Surrogate-model predictions for materials that may not exist (not first-principles results)

cubic MnRuNbSi (F-43m) | ML-DFT-r2SCAN | imaginary dielectric function ε_2 (interband only) at 1 eV: 1.6
Rh2Ga3Sn3 (Pmmm) | ML-DFT-r2SCAN | imaginary dielectric function ε_2 (interband only) at 1 eV: 43
Y5RuPd4 (P4/mmm) | ML-DFT-r2SCAN | imaginary dielectric function ε_2 (interband only) at 1 eV: 24
cubic Ba12Ir6Sn (Im-3) | ML-DFT-r2SCAN | imaginary dielectric function ε_2 (interband only) at 1 eV: 17
tetragonal TaPd6Pt (I4/mmm) | ML-DFT-r2SCAN | imaginary dielectric function ε_2 (interband only) at 1 eV: 52
monoclinic Ba2Cu2Sn (C2/c) | ML-DFT-r2SCAN | imaginary dielectric function ε_2 (interband only) at 1 eV: 33
tetragonal TiCoGa5 (P4/mmm) | ML-DFT-r2SCAN | imaginary dielectric function ε_2 (interband only) at 1 eV: 22
tetragonal Y2Ir3PtSb4 (P-4m2) | ML-DFT-r2SCAN | imaginary dielectric function ε_2 (interband only) at 1 eV: 23
monoclinic Ni3Ir2 (C2/m) | ML-DFT-r2SCAN | imaginary dielectric function ε_2 (interband only) at 1 eV: 72
tetragonal YAlCuSn2 (I-4m2) | ML-DFT-r2SCAN | imaginary dielectric function ε_2 (interband only) at 1 eV: 29
tetragonal Ni6SiSe2 (I4mm) | ML-DFT-r2SCAN | imaginary dielectric function ε_2 (interband only) at 1 eV: 51
orthorhombic Mg3Ga4Zn (Pmma) | ML-DFT-r2SCAN | imaginary dielectric function ε_2 (interband only) at 1 eV: 65
SmInB2Pd5 (C2/m) | ML-DFT-r2SCAN | imaginary dielectric function ε_2 (interband only) at 1 eV: 35
SnBiAsSe (Pmm2) | ML-r²SCAN+rVV10 | imaginary dielectric function ε_2 (interband only) at 1 eV: 51
trigonal Ba4Sr6Al12Ga5Cu15As8 (P3) | ML-DFT-r2SCAN | imaginary dielectric function ε_2 (interband only) at 1 eV: 20
hexagonal Ti4V2Zn3GeN6 (P-6m2) | ML-DFT-r2SCAN | imaginary dielectric function ε_2 (interband only) at 1 eV: 41